| formula | space group | method | smallest principal plasma frequency [eV] |
|---|---|---|---|
| Cu3Zn8Ga2 | No. 166 | ML-DFT (r2SCAN) | 6.3 |
| La2Y3FeGe4Ru4Pt2 | R-3m | ML-DFT (r2SCAN) | 1.5 |